Estimates, from a fitted model

For each compound: ML-estimated optical dielectric constant; ML-estimated mean atomic volume [Å³]
Zn0.55TePb0.45: 11.9, 29.9
HfNb2Cl14 (hafnium niobium chloride): 3.76, 26.9
Sr3BaTiN4 (strontium barium titanium nitride): 5.6, 19.26
Ni0.4Ba0.6O (nickel barium oxide) [Fm-3m, no. 225]: 4.57, 16.61
P0.99As0.01: 9.8, 19.79
Al2FeS4 (aluminum iron sulfide): 5.9, 19.05
Mg2O24Sr2Y12Zr: 3.83, 13.66
Zn0.7Fe0.3S (zinc iron sulfide): 5.7, 19.70